Surrogate-model predictions for known or invented materials.

Within ML-HSE06, SrAlGaSi2O8 (P-4) is found to have an electronic permittivity of 2.52.
InGaGeTe4 (P-3, No. 147) was studied in ML-r²SCAN+rVV10 (remark: without LO-TO splitting), where its highest zone-center phonon frequency equals 253 cm-1.
the ZrVSi/diamond (111) metal-semiconductor junction was studied in ML-r²SCAN, where its interface energy equals 2.94 J/m².
Within ML-r²SCAN, the (11-20) surface of K3Na4Lu7SnO16 (R3m) is found to have a surface energy of 1.12 J/m2.
Within ML-r²SCAN+rVV10 with HSE06 band edges, a SrZnF4 (001)/Bi2TeO5 (100) stack is found to have a valence offset (film less substrate) of -3.29 eV.
Ag2HgZn2 (I4/mmm, No. 139) was studied in ML-r²SCAN+rVV10, where its estimated band gap equals 0.00 eV.
the ordered Zr0.5Ti0.5O2(100) surface (P2_1, No. 4) (from the bulk band edges) was studied in ML-r²SCAN, where its ionization energy equals 7.87 eV.
Zn7Mo16TcO56 (P1) was studied in ML-r²SCAN (remark: without LO-TO splitting), where its highest zone-center phonon frequency equals 1014 cm-1.
amorphous As48La35Al17 oxide was studied in ML-r²SCAN (remark: a learned potential made the glass), where its estimated gap with tail states equals 3.87 eV.
Within ML-r²SCAN with HSE06's shift, glassy (TiO2)0.582(Ta2O5)0.241(Nb2O5)0.177 (remark: a learned potential made the glass; this method failed a lab check) is found to have an estimated Tauc gap of 4.18 eV.
Ca6Ho2Zn8Pd3 (P-6m2, No. 187) was studied in ML-r²SCAN, where its bulk modulus equals 52 GPa.
amorphous Zn66Zr27Ga7 oxide was studied in ML-r²SCAN+rVV10 (remark: a learned potential made the glass), where its Young's modulus equals 103 GPa.
Within ML-r²SCAN, glassy Hf0.68Al0.2Ca0.12O0.946N0.556 (remark: a learned potential made the glass) is found to have a static dielectric constant of 19.2.
glassy (La2O3)0.37(SiO2)0.493(TiO2)0.137 was studied in ML-r²SCAN (remark: a learned potential made the glass), where its formation energy equals -3.43 eV/atom.
Within ML-r²SCAN+rVV10 with HSE06 band edges, Pd (111) on top of KBr (110) is found to have an electron barrier of 2.54 eV.
Within ML-r²SCAN, La on AlN(10-10) is found to have an interface energy of 1.00 J/m².
Au3HfTa3O11 (R-3c) was studied in ML-DD-r²SCANH with spin-orbit coupling, where its estimated band gap equals 2.86 eV.
As2Mg9Si2 (P222_1, No. 17) was studied in ML-HSEsol, where its estimated band gap equals 0.00 eV.
Within ML-r²SCAN+rVV10, the NbN (100)/1L-ZrSe3 contact is found to have a unrelaxed work of separation of 2.18 J/m².
Within ML-r²SCAN+rVV10, Sb2OS2 (P4/nmm) (at 300 K) is found to have an isotopically pure lattice thermal conductivity of 2.95 W/(m K).
Within ML-HSE06, Sc2SnSe4 (Imm2) is found to have an estimated band gap of 1.06 eV.
Within ML-r²SCAN+rVV10, glassy (B2O3)0.491(Ta2O5)0.245(CaO)0.182(Al2O3)0.082 (remark: a learned potential made the glass) is found to have a Young's modulus of 62 GPa.
Within ML-r²SCAN, Ge2IrSi21O48 (C2, No. 5) is found to have an estimated band gap of 1.08 eV.
β-Al0.25In0.25Ga1.5O3/β-Al1.5Ga0.5O3 on β-Al1.5Ga0.5O3(010) was studied in an ML model of a dielectric-dependent hybrid with spin–orbit coupling (remark: this method failed a lab check), where its electron barrier from the first layer into the second equals 1.68 eV.
HgPt12Se24 (R-3, No. 148) was studied in ML-PBEsol, where its bulk modulus equals 49.9 GPa.
a-SiO2/a-HfO2 (oxide layer: 75% Tl + 25% Ca) was studied in ML-r²SCAN (remark: a learned potential made the glass; this method failed a lab check; the HfO2 is largely crystalline), where its threshold shift equals -1.110 V.
TaAl3 on BAs(001) was studied in ML-r²SCAN, where its interface energy equals 1.36 J/m².
Ba5Na3Li2Ag5Sn5Se20 (P-1, No. 2) (temperature: 300) was studied in ML-r²SCAN+rVV10, where its mean lattice thermal conductivity with one isotope of each element at 300 K by the Boltzmann equation in r2SCAN equals 0.34 W/(m K).
BL TaNTe was studied in ML-r²SCAN+rVV10 (remark: this method failed a lab check), where its work of separation equals 0.333 J/m².
CdTi(FeO3)2 (P1, No. 1) was studied in ML-r²SCAN, where its electronic permittivity by r2SCAN equals 6.22.
Within ML-r²SCAN, Co and Mn on each other's sites in MnCoCuZn (I-4m2) (charge: 0) is found to have an energy to exchange two nearby atoms of 0.00 eV.
SrNi5 (Pnma, No. 62) was studied in ML-r²SCAN, where its bulk modulus equals 114 GPa.